Approximate values from a learned model for possibly hypothetical materials (not calculations)

Calculations on the GaAs0.25Sb0.75/In0.5625Al0.4375As0.75P0.25 interface on InP(110) with ML-HSE06 + spin-orbit coupling (remark: this method failed a lab check) yield a VBM of the first layer relative to the second layer of 0.99 eV. With ML-HSE06 + spin-orbit coupling, we obtain for the Al0.625Ga0.375As0.9375P0.0625/In0.5625Al0.4375As interface on GaP(001) (remark: this method failed a lab check) a VBM of the first layer relative to the second layer of -0.34 eV. With ML-HSE06 + spin-orbit coupling, we obtain for the Al0.6875In0.3125N/In0.0625Al0.0625Ga0.875N interface on GaN(0001) (remark: this method failed a lab check) a VBM of the first layer relative to the second layer of -0.05 eV. With ML-HSE06 + spin-orbit coupling, we obtain for the In0.75Ga0.25As/In0.5625Al0.4375Sb interface on In0.375Al0.4375Ga0.1875Sb(001) (remark: this method failed a lab check) a VBM of the first layer relative to the second layer of -0.17 eV. With ML-HSE06 + spin-orbit coupling, we obtain for the In0.6875Al0.3125As/In0.9375Al0.0625As0.6875Sb0.3125 interface on InAs0.6875Sb0.3125(001) (remark: this method failed a lab check) a VBM of the first layer relative to the second layer of -0.19 eV. With ML-HSE06 + spin-orbit coupling, we obtain for Ge/Zn0.875Mg0.125S0.375Se0.5Te0.125 on GaAs(001) (remark: this method failed a lab check) a VBM of the first layer relative to the second layer of 1.48 eV. Calculations on the AlAs0.4375Sb0.5625/Al0.9375Ga0.0625As interface on In0.25Al0.75As(001) with ML-HSE06 + spin-orbit coupling (remark: this method failed a lab check) yield a VBM of the first layer relative to the second layer of 0.66 eV. With ML-HSE06 + spin-orbit coupling, we obtain for the Al0.4375Ga0.5625As0.3125P0.6875/Al0.625Ga0.375P interface on GaAs0.1875P0.8125(001) (remark: this method failed a lab check) a VBM of the first layer relative to the second layer of 0.34 eV. With ML-HSE06 + spin-orbit coupling, we obtain for the AlAs0.25Sb0.75/In0.125Al0.0625Ga0.8125Sb interface on InP(001) (remark: this method failed a lab check) a VBM of the first layer relative to the second layer of -0.68 eV. With ML-HSE06 + spin-orbit coupling, we obtain for the Hg0.1875Cd0.0625Mg0.75S0.875Se0.125/ZnSe interface on Ge(110) (remark: this method failed a lab check) a VBM of the first layer relative to the second layer of -0.84 eV. Calculations on In0.1875Al0.6875Ga0.125As/In0.5625Al0.25Ga0.1875As0.0625P0.9375 on In0.25Ga0.75As(001) with ML-HSE06 + spin-orbit coupling (remark: this method failed a lab check) yield a VBM of the first layer relative to the second layer of 0.17 eV. Calculations on the AlAs0.8125Sb0.1875/Si0.375Ge0.625 interface on GaAs(001) with ML-HSE06 + spin-orbit coupling (remark: this method failed a lab check) yield a VBM of the first layer relative to the second layer of -0.54 eV. Calculations on the In0.125Ga0.875P/Al0.6875Ga0.3125P interface on GaP(001) with ML-HSE06 + spin-orbit coupling (remark: this method failed a lab check) yield a VBM of the first layer relative to the second layer of 0.47 eV. Calculations on the In0.625Al0.0625Ga0.3125As/Cd0.5625Mg0.4375S interface on InP(110) with ML-HSE06 + spin-orbit coupling (remark: this method failed a lab check) yield a VBM of the first layer relative to the second layer of 1.77 eV. With ML-HSE06 + spin-orbit coupling, we obtain for the InAs0.1875P0.8125/AlP0.4375Sb0.5625 interface on InP(110) (remark: this method failed a lab check) a VBM of the first layer relative to the second layer of -0.27 eV. Calculations on the Al0.125Ga0.875As0.625Sb0.375/In0.25Ga0.75As0.375P0.625 interface on InP(001) with ML-HSE06 + spin-orbit coupling (remark: this method failed a lab check) yield a VBM of the first layer relative to the second layer of 0.32 eV. With ML-HSE06 + spin-orbit coupling, we obtain for the GaSb/Zn0.5Mg0.5Se interface on InP(001) (remark: this method failed a lab check) a VBM of the first layer relative to the second layer of 2.15 eV. With ML-HSE06 + spin-orbit coupling, we obtain for the In0.6875Al0.3125As0.9375Sb0.0625/InAs interface on InAs0.8125Sb0.1875(110) (remark: this method failed a lab check) a VBM of the first layer relative to the second layer of 0.01 eV. With ML-HSE06 + spin-orbit coupling, we obtain for the Al0.3125Ga0.6875As0.4375Sb0.5625/Al0.375Ga0.625Sb interface on In0.5Al0.5As(001) (remark: this method failed a lab check) a VBM of the first layer relative to the second layer of -0.39 eV. Calculations on the In0.4375Al0.5625As/In0.4375Ga0.5625As0.5Sb0.5 interface on GaAs(001) with ML-HSE06 + spin-orbit coupling (remark: this method failed a lab check) yield a VBM of the first layer relative to the second layer of -0.98 eV. With ML-HSE06 + spin-orbit coupling, we obtain for the Al0.0625Ga0.9375N/In0.0625Ga0.9375N interface on AlN(0001) (remark: this method failed a lab check) a VBM of the first layer relative to the second layer of -0.18 eV. Calculations on the Zn0.125Mg0.875S0.75Te0.25/In0.6875Al0.25Ga0.0625As interface on InP(001) with ML-HSE06 + spin-orbit coupling (remark: this method failed a lab check) yield a VBM of the first layer relative to the second layer of -1.11 eV. Calculations on GaSb/Hg0.5Cd0.5Se on GaSb(001) with ML-HSE06 + spin-orbit coupling (remark: this method failed a lab check) yield a VBM of the first layer relative to the second layer of 0.96 eV. With ML-HSE06 + spin-orbit coupling, we obtain for the In0.6875Al0.25Ga0.0625As0.5P0.5/Hg0.4375Cd0.0625Mg0.5S0.8125Se0.125Te0.0625 interface on InP(001) (remark: this method failed a lab check) a VBM of the first layer relative to the second layer of 0.72 eV. Calculations on the AlAs0.5P0.5/In0.9375Ga0.0625P interface on GaAs(001) with ML-HSE06 + spin-orbit coupling (remark: this method failed a lab check) yield a VBM of the first layer relative to the second layer of -0.39 eV. Calculations on the Si0.125Ge0.75Sn0.125/AlAs0.3125P0.6875 interface on Ge(110) with ML-HSE06 + spin-orbit coupling (remark: this method failed a lab check) yield a VBM of the first layer relative to the second layer of 1.60 eV. With ML-HSE06 + spin-orbit coupling, we obtain for the In0.125Ga0.875P/GaAs0.5Sb0.5 interface on GaP(110) (remark: this method failed a lab check) a VBM of the first layer relative to the second layer of -1.33 eV. With ML-HSE06 + spin-orbit coupling, we obtain for the Si0.6875Ge0.3125/Si0.75Ge0.25 interface on Ge(001) (remark: this method failed a lab check) a VBM of the first layer relative to the second layer of 0.03 eV. Calculations on the Hg0.25Mg0.75Se0.8125Te0.1875/GaSb interface on AlSb(001) with ML-HSE06 + spin-orbit coupling (remark: this method failed a lab check) yield a VBM of the first layer relative to the second layer of -1.50 eV. With ML-HSE06 + spin-orbit coupling, we obtain for the In0.625Ga0.375As0.5625P0.4375/GaAs0.625P0.375 interface on InP(001) (remark: this method failed a lab check) a VBM of the first layer relative to the second layer of -0.24 eV. With ML-HSE06 + spin-orbit coupling, we obtain for In0.5Al0.5As0.9375P0.0625/AlP0.3125Sb0.6875 on InP(001) (remark: this method failed a lab check) a VBM of the first layer relative to the second layer of -0.42 eV. With ML-HSE06 + spin-orbit coupling, we obtain for the Al0.625Ga0.375As0.875P0.125/Ge interface on MgS(001) (remark: this method failed a lab check) a VBM of the first layer relative to the second layer of -0.97 eV.